Approximate values from a learned model for real and hypothetical materials (not calculations).

ML-r2SCAN with HSE06 band edges run on RhSn2 on Si(111) (remark: this method failed a lab check) finished: hole barrier = 0.45 eV